Calculated results with some random noise added

GaAs in F-43m, Ge interstitial in charge state 0, zinc-blende / approximate r2SCAN / rate-limiting migration barrier (in all three dimensions): 0.81 eV
HfSiO4, interstitial Zn atom, q = +2, zircon-type / approximate r2SCAN / migration barrier (along [0 0 1]): 0.13 eV
CdTe in F-43m, interstitial zinc diffusion, zinc-blende, charge +2 / approximate r2SCAN / activation energy for migration (in all three dimensions): 1.25 eV
HfO2 in Pca21, substitutional S on the O sublattice diffusing with a O vacancy in the +2 charge state, polar orthorhombic / approximate r2SCAN / migration energy (along [0 0 1]): 1.95 eV